At the ML-HSE06 hybrid DFT level, a Ra monovacancy (V<sub>Ra</sub>) in RaTiF<sub>6</sub> (R-3m, No. 166) (remark: further charges may be stable) shows a (0/+) charge transition level above the VBM of 1.14 eV.
According to ML-r2SCAN meta-GGA, Ca<sub>7</sub>Mn<sub>8</sub>PdS<sub>8</sub>O<sub>8</sub> (010) (Pmn2<sub>1</sub>, No. 31) has a surface energy σ of 0.85 J/m².
At the ML-r2SCAN meta-GGA level, AuZn on top of Ge (100) shows an interfacial energy of 0.74 J/m².
At the ML-r2SCAN+rVV10 with HSE06 band edges level, rhombohedral RbLuS<sub>2</sub> (0001) on top of tetragonal La<sub>2</sub>O<sub>2</sub>Te (101) shows a band offset VBM(film) − VBM(substrate) of -0.65 eV.